These calculated values have been blurred a little, so none is exact

[approximate HSE06 hybrid DFT] Si, substitutional Se dopant complexed with Cl at an interstitial site: binding energy of the complex (positive = bound) for (Se_Si–Cl_i)⁺ formed from Se_Si⁰ + Cl_i⁺ = 1.73 eV
[approximate HSE06 hybrid DFT] cubic Y2O3, Al-for-Y substitution complexed with an Y monovacancy (remark: the host may rearrange around Al_Y–v_Y(0)): binding energy of the complex (positive = bound) for neutral pair from neutral constituents = 0.82 eV
[approximate HSE06 hybrid DFT] m-ZrO2, Sc-for-Zr substitution complexed with an Y-for-Zr substitution: binding energy of the complex (positive = bound) for n-type limit, E_F = E_c = 0.06 eV
[approximate HSE06 hybrid DFT] 4H-SiC, B-for-Si substitution complexed with a Sc-for-Si substitution: binding energy of the complex (positive = bound) for neutral pair from neutral constituents = 1.16 eV
[approximate HSE06 hybrid DFT] tungstenite (WS2) in P6_3/mmc, C-for-S substitution complexed with a Nb-for-W substitution: binding energy of the complex (positive = bound) for neutral pair from neutral constituents = -0.05 eV
[approximate HSE06 hybrid DFT] InP, O-for-P substitution complexed with a S-for-P substitution (remark: the host may rearrange around O_P–S_P(0)): binding energy of the complex (positive = bound) for n-type limit, E_F = E_c = 0.31 eV
[approximate HSE06 hybrid DFT] alpha-Al2O3 in R-3c, Ca-for-Al substitution complexed with a Ti-for-Al substitution: binding energy of the complex (positive = bound) for neutral pair from neutral constituents = 3.21 eV
[approximate HSE06 hybrid DFT] GaN, Li-for-Ga substitution complexed with H at an interstitial site: binding energy of the complex (positive = bound) for p-type limit, E_F = E_v = 1.51 eV
[approximate HSE06 hybrid DFT] zinc-blende ZnSe in F-43m, Li on Zn's site next to Li on Zn's site: binding energy of the complex (positive = bound) for neutral pair from neutral constituents = 0.76 eV
[approximate HSE06 hybrid DFT] baddeleyite-type HfO2, Sn-for-Hf substitution complexed with a Hf monovacancy (remark: the host may rearrange around Sn_Hf–v_Hf(0); Sn_Hf–v_Hf can rearrange into a lower defect; the host may rearrange around v_Hf(0)): binding energy of the complex (positive = bound) for (Sn_Hf–V_Hf)⁰ formed from Sn_Hf⁰ + V_Hf⁰ = -0.35 eV
[approximate HSE06 hybrid DFT] A-type La2O3, Ge-for-La substitution complexed with a N-for-O substitution (remark: Ge_La–N_O(+8) may not be converged; the host may rearrange around N_O(+7); N_O(+7) may not be converged): binding energy of the complex (positive = bound) for (Ge_La–N_O)⁸⁺ formed from Ge_La⁺ + N_O⁷⁺ = 0.39 eV
[approximate HSE06 hybrid DFT] alpha-quartz SiO2 in P3_221, N-for-O substitution complexed with Cu at an interstitial site: binding energy of the complex (positive = bound) for p-type limit, E_F = E_v = -0.93 eV